Machine-learning estimates, not calculations

Q: What does estimated r2SCAN+rVV10 give for Pb (100)/PrHg (110)?
A: The work of separation W_sep is 1.33 J m⁻².

Task: estimate the estimated r2SCAN+rVV10 result for CoSi2 (111)/TmMg (110).
Answer: work of separation W_sep 3.27 J m⁻²

Task: estimate the estimated r2SCAN+rVV10 result for Ti2O3 (0001)/Xe (110) (remark: this method failed a lab check: work of separation).
Answer: work of separation W_sep 0.15 J m⁻²

Q: What does estimated r2SCAN+rVV10 give for F-43m AlSb(110) on Pbcn Rh2O3(010)?
A: The work of separation W_sep is 2.59 J m⁻².